Surrogate-model predictions

According to ML-r²SCAN+rVV10, Pnnm CrB4(001) on P-6m2 TaN(10-10) has a work of separation (WoS) of 2.8 J m-2.
According to ML-r²SCAN+rVV10, hexagonal Tm(0001) on a NaCl-type ThGe(100) substrate has a work of separation (WoS) of 2.4 J m-2.
At the ML-r²SCAN+rVV10 level, Td-WTe2(001) on a cubic KBr(110) substrate (remark: this method failed a lab check: work of separation) shows a work of separation (WoS) of 0.2 J m-2.
According to ML-r²SCAN+rVV10, rock-salt InTe(111) on a CsCl-type PrCd(100) substrate has a work of separation (WoS) of 2.3 J m-2.
At the ML-r²SCAN+rVV10 level, P63/mmc NiSb(10-10) on R-3m RbLaO2(10-14) (remark: this method failed a lab check: work of separation) shows a work of separation (WoS) of 0.7 J m-2.
At the ML-r²SCAN+rVV10 level, the K(110)/LaOCl(001) interface (remark: this method failed a lab check: a work of adhesion's change between two substrates) shows an interfacial cleavage energy of 0.3 J m-2.
According to ML-r²SCAN+rVV10, hexagonal Tb(10-10) on a hexagonal MoC(11-20) substrate has a work of separation (WoS) of 3.8 J m-2.
At the ML-r²SCAN+rVV10 level, tetragonal CoPt(100) on a cubic LaNi2(100) substrate shows a work of separation (WoS) of 3.7 J m-2.
According to ML-r²SCAN+rVV10, tetragonal Fe2B(001) on a tetragonal Nb5Te4(110) substrate has a work of separation (WoS) of 2 J m-2.
At the ML-r²SCAN+rVV10 level, Pm-3m ScRh3(110) on Fm-3m Al(111) shows a work of separation (WoS) of 4.9 J m-2.
According to ML-r²SCAN+rVV10, cubic MgAg(110) on a tetragonal Ti5Si4(101) substrate has a work of separation (WoS) of 2.2 J m-2.
At the ML-r²SCAN+rVV10 level, Fm-3m Rh(111) on P2/c GdTaO4(010) (remark: this method failed a lab check: work of separation) shows a work of separation (WoS) of 1.1 J m-2.
According to ML-r²SCAN+rVV10, monoclinic MoO2(10-1) on a hexagonal NiAs(10-10) substrate has a work of separation (WoS) of 0.9 J m-2.
According to ML-r²SCAN+rVV10, fcc Al(111) on a cubic Li3Sb(100) substrate (remark: this method failed a lab check: work of separation) has a work of separation (WoS) of 0.8 J m-2.
According to ML-r²SCAN+rVV10, hexagonal ScB2(11-20) on a CrB-type TaB(010) substrate has a work of separation (WoS) of 4.4 J m-2.
At the ML-r²SCAN+rVV10 level, hexagonal Zn(0001) on a rhombohedral MoS2(0001) substrate (remark: this method failed a lab check: work of separation) shows a work of separation (WoS) of 0.4 J m-2.
At the ML-r²SCAN+rVV10 level, tetragonal Co2B(101) on a fcc Al(110) substrate shows a work of separation (WoS) of 4.1 J m-2.
At the ML-r²SCAN+rVV10 level, R-3m RbDyS2(10-11) on I-42d MgSiAs2(110) shows a work of separation (WoS) of 0.6 J m-2.
At the ML-r²SCAN+rVV10 level, rhombohedral KErS2(10-14) on a cubic AlAs(110) substrate shows a work of separation (WoS) of 0.7 J m-2.
At the ML-r²SCAN+rVV10 level, cubic ZrN(100) on a hexagonal VP(10-10) substrate shows a work of separation (WoS) of 2.1 J m-2.
At the ML-r²SCAN+rVV10 level, Ibam V6Si5(011) on Im-3m Nb(110) shows a work of separation (WoS) of 4.1 J m-2.
According to ML-r²SCAN+rVV10, P42/mnm Ti2N(110) on I-4 BAsO4(100) (remark: this method failed a lab check: work of separation) has a work of separation (WoS) of 3.6 J m-2.
According to ML-r²SCAN+rVV10, cubic Xe(111) on a rhombohedral NdAlO3(01-12) substrate has a work of separation (WoS) of 0.3 J m-2.
According to ML-r²SCAN+rVV10, TiSi2(111) (Fddd) on a rhombohedral ZnCO3(10-14) substrate (remark: this method failed a lab check: work of separation) has a work of separation (WoS) of 0.4 J m-2.
According to ML-r²SCAN+rVV10, the Al(111)/MoN(10−10) interface (remark: this method has passed no lab check, and failed one on pairs that react) has an interfacial cleavage energy of 2.2 J m-2.
According to ML-r²SCAN+rVV10, hexagonal Nb2AlC(0001) on a rhombohedral RbDyO2(0001) substrate (remark: this method failed a lab check: work of separation) has a work of separation (WoS) of 0.5 J m-2.
According to ML-r²SCAN+rVV10, P63/mmc TaS2(0001) on Fm-3m PbS(100) (remark: this method failed a lab check: work of separation) has a work of separation (WoS) of 0.6 J m-2.
According to ML-r²SCAN+rVV10, cubic SrHg(110) on an orthorhombic Ca3GeO(121) substrate (remark: this method failed a lab check: work of separation) has a work of separation (WoS) of 1 J m-2.
According to ML-r²SCAN+rVV10, fcc Pt(110) on a tetragonal Bi2O2Te(103) substrate (remark: this method failed a lab check: work of separation) has a work of separation (WoS) of 2.2 J m-2.
According to ML-r²SCAN+rVV10, cubic TiRu(100) on a tetragonal Sr4As2O(001) substrate (remark: this method failed a lab check: work of separation) has a work of separation (WoS) of 1.7 J m-2.
At the ML-r²SCAN+rVV10 level, monoclinic CuAl(001) on an orthorhombic AuSn4(001) substrate shows a work of separation (WoS) of 1.9 J m-2.
At the ML-r²SCAN+rVV10 level, hexagonal Nb4AlC3(0001) on a trigonal GaPO4(0001) substrate (remark: this method failed a lab check: work of separation) shows a work of separation (WoS) of 2.9 J m-2.